Estimated by a model fitted to DFT

Migration of the cobalt interstitial in 4H-silicon carbide (P6<sub>3</sub>mc) (q=-1) was studied in surrogate DFT (r2SCAN), where its migration barrier equals 1.87 eV.